compound & symmetry & theory & remark & predicted direct band gap with SOC [eV] \\
\hline
Al$_{2}$CaTeO$_{6}$ & C2/c & ML-r²SCAN & - & 3.76 \\
CdPbF$_{6}$ & Aem2 & ML-r²SCAN & - & 2.78 \\
Hg$_{3}$GaIn$_{7}$Se$_{3}$O$_{12}$ & Cmc2$_{1}$ & ML-HSE & - & 1.40 \\
Bi$_{7}$K$_{3}$O$_{9}$S$_{3}$ & P6$_{3}$ & ML-HSE & - & 2.27 \\
La$_{3}$Cu$_{2}$Te$_{2}$AuSe$_{4}$ & R3m & ML-r²SCAN+rVV10 & - & 1.10 \\
Ba2Pb3O8 & C2/m & ML-r²SCAN & - & 1.76 \\
Ba2InPaAs4 & P2/m & ML-r²SCAN+rVV10 & - & 0.47 \\
Si2XeF14 & P-1 & ML-HSE & - & 5.05 \\
SnAg$_{2}$Cl$_{2}$F$_{4}$ & I4/mmm & ML-r²SCAN & - & 2.51 \\
BiNaS$_{2}$ & P2/c & ML-HSE & - & 1.40 \\
Cs$_{2}$SeBr$_{4}$Cl$_{2}$ & I4/mmm & ML-HSE & - & 2.73 \\
SnSc$_{2}$Se$_{4}$ & Fd$\bar{3}$m & ML-r²SCAN & - & 0.90 \\
ThLiCsSe$_{3}$ & Cmcm & ML-r²SCAN+rVV10 & - & 2.76 \\
MoY$_{2}$Se$_{3}$O$_{12}$ & Pnma & ML-HSE & - & 4.52 \\
double perovskite SmSr$_{2}$SbO$_{6}$ & - & ML-HSE & 4f levels left out & 5.84 \\
V$_{2}$BaNa$_{2}$O$_{7}$ & I4/mmm & ML-HSE & - & 3.06 \\